Surrogate-model predictions

[ML-estimated DFT-HSE06] monoclinic hafnium oxide [P21/c, no. 14], hafnium-site iron next to hafnium-site aluminum (Fe(Hf)–Al(Hf)): Eb for neutral defects (energy released on pairing) = 0.67 eV